Learned estimates of DFT results for known or invented materials (not calculations):

Calculations on ZrO2 with a largely disordered Al3Ir overlayer with ML-r2SCAN meta-GGA (remark: a learned potential made the glass) yield an unrelaxed W_ad of 2.75 J m⁻². With ML-r2SCAN+rVV10, we obtain for a film of cubic YIr2(111) on 4H SiC(10-10) (remark: this method failed a lab check) a work per unit area to separate the interface into two free surfaces of 3.79 J m⁻². Calculations on the interface of SrxCa1−xTiO3 (x = 0.5) with NaTaO3, pseudomorphic on SrZr0.25Ti0.75O3(001) with an ML model of a dielectric-dependent hybrid + SOC (remark: this method failed a lab check) yield a conduction band offset (NaTaO3 relative to Sr0.5Ca0.5TiO3) of 0.25 eV. Calculations on the (102) surface of CuGaSi2P4 in I-42m with ML-r2SCAN meta-GGA yield an ionization potential (IP) of 5.28 eV. Calculations on the CrTi3C(100) surface in #11 with ML-r2SCAN meta-GGA yield a workfunction of 3.68 eV. Calculations on ZrO2 with a ScW overlayer with ML-r2SCAN meta-GGA (remark: a learned potential made the glass; this method failed a lab check) yield a metal gate effective work function of 3.59 eV. With ML-HSE06 + SOC, we obtain for the interface of Si1−xGex (x = 0.59375) with As, pseudomorphic on Si0.63Ge0.37(110) (remark: this method failed a lab check) a conduction band offset (As relative to Si0.40625Ge0.59375) of 0.03 eV. Calculations on a-SiO2/(Sn,Ti)O_x/a-HfO2 (Sn:Ti = 75:25 in the interlayer) with ML-r2SCAN meta-GGA (remark: a learned potential made the glass; this method failed a lab check; the HfO2 is largely crystalline) yield a V_th shift of -0.071 V. Calculations on C4H6N2OS in #19 with ML-r2SCAN+rVV10 yield a hole effective mass m_h* of 6.1 m₀. Calculations on Cs4PtHf4O12 in P-3m1 with ML-r2SCAN meta-GGA yield a bulk modulus B of 99 GPa. With ML-r2SCAN meta-GGA, we obtain for Ni4Ti2HfSb4 in #121 a formation enthalpy of -0.63 eV atom⁻¹. Calculations on the Ta21Si4Mo3Rh2(211) surface in #214 with ML-r2SCAN meta-GGA yield a surface energy σ of 2.87 J m⁻².